Estimated by a model fitted to DFT

crystal, symmetry, case, method, result
GaN, -, "interstitial Ru atoms carrying total charge +4, wurtzite", ML-r2SCAN, kinetic barrier to long-range diffusion 2.12 eV
SiO2, P3221, "Cu interstitial in charge state +2, α-quartz", estimated HSE06, migration barrier 0.14 eV
LaAlO3, R-3c, "interstitial Cr atom carrying total charge +1, rhombohedral", ML-estimated r2SCAN, diffusion barrier 1.5 eV
monoclinic ZrO2, -, Cr atom at an interstitial site with charge +1, surrogate HSE06, long-range migration barrier 2.73 eV
bixbyite Y2O3, -, Pt(i) with charge +4, estimated HSE06, migration energy 1.93 eV
GaSb, -, "Mn on Ga moving with a neighbouring V_Ga with charge 0, zinc-blende", ML-r2SCAN, rate-limiting migration barrier 1.4 eV
Y3Al5O12, -, "Se on O moving with a neighbouring V_O with charge 0, garnet", ML-predicted r2SCAN, rate-limiting migration barrier 3.7 eV
cadmium telluride, -, "vanadium interstitial migration, q=+3", ML-estimated hybrid DFT (HSE06), migration barrier 1.03 eV
3C-SiC, -, Sc(Si) diffusing via V(Si) with charge +1, surrogate r2SCAN, hopping barrier for long-range diffusion 5.83 eV
wurtzite BeO, -, Cu_Be–V_Be complex with charge -4, ML-estimated HSE06, rate-limiting migration barrier 1.92 eV
HfO2, P21/c, "In interstitial carrying total charge +1, monoclinic", estimated HSE06, long-range migration barrier 2.19 eV
θ-Al2O3, -, interstitial Si atom in the -2 charge state, estimated HSE06, diffusion barrier 0.87 eV
ZnO, P63mc, "interstitial arsenic diffusion, wurtzite, charge -1", ML-r2SCAN, migration barrier 1.02 eV
ZnTe, F-43m, "migration of interstitial Ge, zinc-blende, charge -2", ML-estimated HSE06, diffusion barrier 0.91 eV
zinc-blende AlAs, -, Zr(i)^+2, ML-predicted r2SCAN, migration barrier 1.89 eV
C, Fd-3m, "Li on C moving with a neighbouring V_C in charge state -2, diamond-cubic", ML-estimated r2SCAN, migration barrier 7.3 eV
TiO2, I41/amd, "interstitially diffusing Ni with charge 0, anatase", ML-r2SCAN, hopping barrier for long-range diffusion 0.6 eV
Ge, -, "interstitial Cu with charge 0, diamond-cubic", ML-r2SCAN, rate-limiting migration barrier 0.13 eV
InGaAs2, -, "Zn atom at an interstitial site in charge state 0, ordered zinc-blende", estimated HSE06, migration barrier 0.64 eV
SnO2, P42/mnm, "vanadium migration by the interstitial mechanism, rutile, charge +1", ML-HSE06 hybrid DFT, migration barrier 1.13 eV
fluorite CaF2, -, "Mo in interstitial configuration, q = +4", ML-predicted HSE06, activation energy for migration 2.55 eV
HfSiO4, I41/amd, "migration of interstitial Cd, zircon-type, charge 0", surrogate r2SCAN, activation energy for migration 0.29 eV
"Hf0.5Zr0.5O2 in hafnia's polar orthorhombic form, with Hf and Zr in alternate (001) planes", -, Re interstitial carrying total charge +3, estimated HSE06, activation energy for migration 2.55 eV
SnO, -, "Ti_i, q = +2, tetragonal", ML-r2SCAN, migration barrier 0.97 eV